Estimates for ideal, clean interfaces

Formula	Theory	Remark	Work of separation [J/m²]
CuAu(101) on MgO(110) (rock salt structure)	ML-predicted r²SCAN+rVV10	this method failed a lab check: a work of adhesion's change between two substrates	1.54
Pu2C3-type Y₂C₃(100) on a cubic IrP₃(100) substrate	ML-predicted r²SCAN+rVV10	this method failed a lab check: work of separation	2.47
orthorhombic TiGe₂(001) on a hexagonal LaSeF(0001) substrate	ML-predicted r²SCAN+rVV10	this method failed a lab check: work of separation	1.15
orthorhombic Ru₂Si(001) on a cubic Nb₃Pt(100) substrate	ML-predicted r²SCAN+rVV10	-	4.61
hexagonal Tb(101̄0) on a hexagonal LaZn₅(101̄0) substrate	ML-predicted r²SCAN+rVV10	-	2.7
rock salt-type TaC(001) with a Pd(001) overlayer	ML-predicted r²SCAN+rVV10	this method has passed no lab check, and failed one on pairs that react	3.32
cubic LaMg₂(100) on a cubic TiPtGe(100) substrate	ML-predicted r²SCAN+rVV10	this method failed a lab check: work of separation	2.78
tetragonal Pt₂Si(100) on a cubic BaSnO₃(100) substrate	ML-predicted r²SCAN+rVV10	this method failed a lab check: work of separation	1.68
cubic YMg(100) on a tetragonal SrMoO₄(001) substrate	ML-predicted r²SCAN+rVV10	this method failed a lab check: work of separation	3.17
hexagonal MnSb(101̄0) on a hexagonal NbN(101̄0) substrate	ML-predicted r²SCAN+rVV10	-	1.48
Fm-3m Li2Se(110) on Fddd Sc2S3(001)	ML-predicted r²SCAN+rVV10	-	0.62
monoclinic NbAs₂(001) on a cubic RbCl(110) substrate	ML-predicted r²SCAN+rVV10	this method failed a lab check: work of separation	0.59
hexagonal Mg(0001) on an orthorhombic Hf₃AlN(001) substrate	ML-predicted r²SCAN+rVV10	-	2.29
Sr(001) on VC(001) (rock salt structure)	ML-predicted r²SCAN+rVV10	this method has passed no lab check, and failed one on pairs that react	1.5
Pm-3m ThRh3(100) on Cmcm TiSi2(010)	ML-predicted r²SCAN+rVV10	-	5.66
trigonal Co₂AlSi₂(112̄0) on a TiO₂(110) [P4₂/mnm] substrate	ML-predicted r²SCAN+rVV10	this method failed a lab check: work of separation	1.34
fluorite-type CeO₂(111) with a V(110) overlayer	ML-predicted r²SCAN+rVV10	this method failed a lab check: a work of adhesion's change between two substrates	3.47
orthorhombic Ag₃Sn(001) on a trigonal AgScSe₂(101̄2) substrate	ML-predicted r²SCAN+rVV10	this method failed a lab check: work of separation	0.8
tetragonal FeNi(101) on a L12 Ni₃Si(110) substrate	ML-predicted r²SCAN+rVV10	-	4.38
antifluorite Ir₂P(100) on a TiO₂(110) [P4₂/mnm] substrate	ML-predicted r²SCAN+rVV10	this method failed a lab check: work of separation	1.36
orthorhombic Zr₃AlN(010) on an orthorhombic LaScO₃(001) substrate	ML-predicted r²SCAN+rVV10	this method failed a lab check: work of separation	2.19
P-6m2 WC(11-20) on Pnma TiSi(210)	ML-predicted r²SCAN+rVV10	-	4.03
orthorhombic BaNb₂O₆(010) on a β-BaCu₄S₃(010) substrate	ML-predicted r²SCAN+rVV10	-	0.69
tetragonal MoO₂(100) on a cubic ScPt₃(111) substrate	ML-predicted r²SCAN+rVV10	-	2.27
orthorhombic Ni₂Si(101) on a B2 NdCd(111) substrate	ML-predicted r²SCAN+rVV10	-	2.9
tetragonal FeGa₃(001) on a sodalite-type Ca₄Al₆O₁₃(100) substrate	ML-predicted r²SCAN+rVV10	-	1.2
Pnma PtGe(101) on C2 Ni5Ge3(100)	ML-predicted r²SCAN+rVV10	-	2.84
orthorhombic Ir₂Si(001) on a CrB-type NiB(110) substrate	ML-predicted r²SCAN+rVV10	-	3.92
Sn(100) on Li2SiO3(100) (lithium metasilicate structure)	ML-predicted r²SCAN+rVV10	this method failed a lab check: a work of adhesion's change between two substrates	0.3
cubic Mo₃Ga(110) on a full-Heusler Co₂FeSi(110) substrate	ML-predicted r²SCAN+rVV10	-	5.54
D8m W₅Si₃(100) on a hexagonal Hf(101̄0) substrate	ML-predicted r²SCAN+rVV10	-	4.12
P6/mmm VB2(10-12) on R-3m CdCN2(11-20)	ML-predicted r²SCAN+rVV10	this method failed a lab check: work of separation	1.66